Approximate values from a learned model for known or invented materials:

With ML-r²SCAN with HSE06 band edges, we obtain for the palladium silicide–N-terminated diamond (100) interface (remark: this method failed a lab check) an Ec − EF at the interface of 3.29 eV.